According to ML-r2SCAN+rVV10, Cs6Sr5Ca4Bi7P (P2_1) has an estimated Eg^dir of 1.34 eV.